Properties predicted by machine learning for known or invented materials

With ML-r2SCAN meta-GGA, we obtain for Tc3Ir on amorphous HfO2 with 2 O/nm² between them (remark: a learned potential made the glass; this method failed a lab check) an effective work function of 4.45 eV.
Calculations on a-Al₂O₃ with a crystalline Ta₃ZrN₄ metal gate, with 2 interfacial O atoms per nm² with ML-r2SCAN meta-GGA (remark: a learned potential made the glass; this method failed a lab check) yield an effective work function of 5.35 eV.